Learned estimates of DFT results for materials that may not exist (not first-principles results).

ML-r2SCAN with HSE06's shift run on melt-quenched amorphous B₂O₃-P₂O₅-SiO₂ (28.5 mol% B₂O₃ and 25.4 mol% P₂O₅, balance SiO₂) (remark: a learned potential made the glass; this method failed a lab check) finished: estimated Tauc gap = 7.73 eV
ML-r2SCAN with HSE06's shift run on melt-quenched amorphous Al₀.₇₉Si₀.₂₁OxNy (N/(N+O) = 0.35) (remark: a learned potential made the glass; this method failed a lab check) finished: estimated Tauc gap = 4.85 eV
ML-r2SCAN with HSE06's shift run on melt-quenched amorphous Ta₂O₅-Bi₂O₃-TiO₂ (33.3 mol% TiO₂ and 31.7 mol% Bi₂O₃, balance Ta₂O₅) (remark: a learned potential made the glass; this method failed a lab check) finished: estimated Tauc gap = 3.97 eV
ML-r2SCAN with HSE06's shift run on amorphous Si70Zr25Ca5 oxide (remark: a learned potential made the glass; this method failed a lab check) finished: estimated Tauc gap = 5.92 eV
ML-r2SCAN with HSE06's shift run on amorphous Si71Al23Nb6 oxide (remark: a learned potential made the glass; this method failed a lab check) finished: estimated Tauc gap = 4.94 eV
ML-r2SCAN with HSE06's shift run on melt-quenched amorphous Te₄₉Si₂₉Se₂₂ (remark: a learned potential made the glass; this method failed a lab check) finished: estimated Tauc gap = 1.29 eV
ML-r2SCAN with HSE06's shift run on melt-quenched amorphous Se₅₂Te₁₉Ta₁₅As₁₄ (remark: a learned potential made the glass; this method failed a lab check) finished: estimated Tauc gap = 1.25 eV
ML-r2SCAN with HSE06's shift run on melt-quenched amorphous Si₄₆Se₃₅S₁₀Te₉ (remark: a learned potential made the glass; this method failed a lab check) finished: estimated Tauc gap = 1.95 eV
ML-r2SCAN with HSE06's shift run on amorphous P57Pb35Te8 oxide (remark: a learned potential made the glass; this method failed a lab check) finished: estimated Tauc gap = 4.40 eV
ML-r2SCAN with HSE06's shift run on melt-quenched amorphous ZrO₂-HfO₂-Nb₂O₅-Al₂O₃ (31 mol% HfO₂, 10.1 mol% Nb₂O₅ and 8.9 mol% Al₂O₃, balance ZrO₂) (remark: a learned potential made the glass; this method failed a lab check) finished: estimated Tauc gap = 4.49 eV
ML-r2SCAN with HSE06's shift run on amorphous P12Sb9Se69Te10 (remark: a learned potential made the glass; this method failed a lab check) finished: estimated Tauc gap = 1.16 eV
ML-r2SCAN with HSE06's shift run on melt-quenched amorphous Ta₂O₅-ZrO₂-SiO₂ (42.9 mol% ZrO₂ and 14.3 mol% SiO₂, balance Ta₂O₅) (remark: a learned potential made the glass; this method failed a lab check) finished: estimated Tauc gap = 4.81 eV
ML-r2SCAN with HSE06's shift run on amorphous Ga45In30Sn20Si5 oxide (remark: a learned potential made the glass; this method failed a lab check) finished: estimated Tauc gap = 2.65 eV
ML-r2SCAN with HSE06's shift run on melt-quenched amorphous La₂O₃-Al₂O₃-HfO₂ (33.3 mol% La₂O₃ and 29.3 mol% Al₂O₃, balance HfO₂) (remark: a learned potential made the glass; this method failed a lab check) finished: estimated Tauc gap = 5.66 eV
ML-r2SCAN with HSE06's shift run on melt-quenched amorphous MgO-Ta₂O₅-HfO₂ (30.1 mol% HfO₂ and 20.5 mol% Ta₂O₅, balance MgO) (remark: a learned potential made the glass; this method failed a lab check) finished: estimated Tauc gap = 5.03 eV
ML-r2SCAN with HSE06's shift run on melt-quenched amorphous La₂O₃-SiO₂-Sc₂O₃ (30.5 mol% SiO₂ and 5.9 mol% Sc₂O₃, balance La₂O₃) (remark: a learned potential made the glass; this method failed a lab check) finished: estimated Tauc gap = 5.32 eV